Estimates for ideal, clean interfaces

compound & method & remark & work of separation [J/m²] \\
\hline
P6$_{3}$/mmc cadmium(10-10) deposited on R-3m SrSn$_{2}$As$_{2}$(0001) & ML-r²SCAN+rVV10 & - & 0.57 \\
ruthenium(0001)–C40-type tantalum disilicide (0001) interface & ML-r²SCAN+rVV10 & this method has passed no lab check, and failed one on pairs that react & 4.97 \\
P-3m1 neodymium oxide (0001) deposited on Fm-3m lithium fluoride (100) & ML-r²SCAN+rVV10 & - & 0.55 \\
Fm-3m Co$_{2}$FeGa(100) deposited on F-43m aluminum arsenide (100) & ML-r²SCAN+rVV10 & this method failed a lab check: work of separation & 2.78 \\